Crystal & Method & Remark & Threshold voltage shift [V] \\
\hline
a-SiO$_2$/a-HfO$_2$ (oxide layer: 75% Sn + 25% Nb) & ML-r2SCAN meta-GGA & a learned potential made the glass; this method failed a lab check; the HfO2 is largely crystalline & -0.092 \\
a-SiO$_2$/a-HfO$_2$ (oxide layer: 75% Al + 25% Ta) & ML-r2SCAN meta-GGA & a learned potential made the glass; this method failed a lab check; the HfO2 is largely crystalline & 0.147 \\
a-SiO$_2$/a-HfO$_2$ (oxide layer: 75% Ge + 25% Ca) & ML-r2SCAN meta-GGA & a learned potential made the glass; this method failed a lab check; the HfO2 is largely crystalline & -0.295 \\
a-SiO$_2$/a-HfO$_2$ (oxide layer: 50% P + 50% Mg) & ML-r2SCAN meta-GGA & a learned potential made the glass; this method failed a lab check; the HfO2 is largely crystalline & -0.331 \\
a-SiO$_2$/a-HfO$_2$ (oxide layer: 50% Ba + 50% Ti) & ML-r2SCAN meta-GGA & a learned potential made the glass; this method failed a lab check; the HfO2 is largely crystalline & -0.776 \\
a-SiO$_2$/a-HfO$_2$ (oxide layer: 75% Dy + 25% Ra) & ML-r2SCAN meta-GGA & a learned potential made the glass; this method failed a lab check; the HfO2 is largely crystalline & -0.604 \\
amorphous SiO2/HfO2 with an oxide layer of 50% Mg and 50% Na & ML-r2SCAN meta-GGA & a learned potential made the glass; this method failed a lab check; the HfO2 is largely crystalline & -1.038 \\
a-SiO$_2$/a-HfO$_2$ (oxide layer: 75% Ac + 25% Al) & ML-r2SCAN meta-GGA & a learned potential made the glass; this method failed a lab check; the HfO2 is largely crystalline & -0.480 \\
a-SiO$_2$/a-HfO$_2$ (oxide layer: 50% Ga + 50% Bi) & ML-r2SCAN meta-GGA & a learned potential made the glass; this method failed a lab check; the HfO2 is largely crystalline & -0.378 \\
amorphous SiO$_2$–HfO$_2$ dielectric stack whose Dy–Tl–O interlayer contains 3.6×10¹⁴ cations per square centimetre (50% Dy and 50% Tl) & ML-r2SCAN meta-GGA & a learned potential made the glass; this method failed a lab check; the HfO2 is largely crystalline & -0.796 \\
a-SiO$_2$/a-HfO$_2$ (oxide layer: 50% Gd + 50% Y) & ML-r2SCAN meta-GGA & a learned potential made the glass; this method failed a lab check; the HfO2 is largely crystalline & -0.425 \\
amorphous SiO2/HfO2 with an oxide layer of Zr, at 3.6×10¹⁴ cations/cm² & ML-r2SCAN meta-GGA & a learned potential made the glass; this method failed a lab check; the HfO2 is largely crystalline & -0.091 \\
a-SiO$_2$/a-HfO$_2$ (oxide layer: 75% La + 25% Nd) & ML-r2SCAN meta-GGA & a learned potential made the glass; this method failed a lab check; the HfO2 is largely crystalline & -0.631 \\
amorphous SiO$_2$–HfO$_2$ dielectric stack whose Li–W–O interlayer contains 3.6×10¹⁴ cations per square centimetre (50% Li and 50% W) & ML-r2SCAN meta-GGA & a learned potential made the glass; this method failed a lab check; the HfO2 is largely crystalline & -0.651 \\
a-SiO$_2$/a-HfO$_2$ (oxide layer: 50% Sr + 50% Yb) & ML-r2SCAN meta-GGA & a learned potential made the glass; this method failed a lab check; the HfO2 is largely crystalline & -0.763 \\
amorphous SiO2/HfO2 with an oxide layer of 75% Be and 25% Tl & ML-r2SCAN meta-GGA & a learned potential made the glass; this method failed a lab check; the HfO2 is largely crystalline & -0.296 \\